Estimates, from a fitted model

compound | ML-estimated bulk modulus [gigapascals]
Ni2P3: 144
TiGe2Tm: 106
Nd0.2Ce0.8: 23.6
Mn0.7544Ba0.1886O: 101
Ta12Mo5: 213
Si(Mo3S4)2: 86
Bi3O: 53
IrH2SO5: 54
CaRuAl5: 90
EuSbO4: 152
Fe6CoSnC4: 185
KVWO6: 55
LaSbO4: 111
F2: 4.01
MgB1.58C0.42 (P6/mmm): 143
Co8SiTe9O28: 59